A fitted model's guesses for known or invented materials:

monolayer SnSe on Sn(100) by ML-r²SCAN+rVV10 → energy per unit area to separate the interface into unrelaxed slabs 0.55 J/m²